{"formula": "BaAlSbO5", "sg": "C2/c", "xc": "ML-r2SCAN meta-GGA", "electron effective mass [m_e]": 0.42}
{"formula": "BaSrNI", "sg": "R3m", "xc": "ML-r²SCAN+rVV10", "electron effective mass [m_e]": 0.57}
{"formula": "Cr3SeBr7", "sg": "P3m1", "xc": "ML-r²SCAN+U+rVV10", "electron effective mass [m_e]": 1.66}
{"formula": "BaYCuSe3", "sg": "Pnma", "xc": "ML-r2SCAN meta-GGA", "electron effective mass [m_e]": 0.60}
{"formula": "potassium sodium antimonide (K2NaSb)", "sg": "F-43m", "xc": "ML-r²SCAN+rVV10", "electron effective mass [m_e]": 0.163}
{"formula": "K8Zn4SnC3O16", "sg": "I-4", "xc": "ML-r2SCAN meta-GGA", "electron effective mass [m_e]": 0.57}
{"formula": "SiSb2H3SNF18", "sg": "C2/c", "xc": "ML-r²SCAN+rVV10", "electron effective mass [m_e]": 4.7}
{"formula": "Dy3ZnAlS7", "sg": "P63", "xc": "ML-r2SCAN meta-GGA", "electron effective mass [m_e]": 1.07}